Machine-learning estimates, not calculations

SiC, interstitial Lu atom in the +3 charge state, 4H by surrogate HSE06 → hopping barrier for long-range diffusion 2.01 eV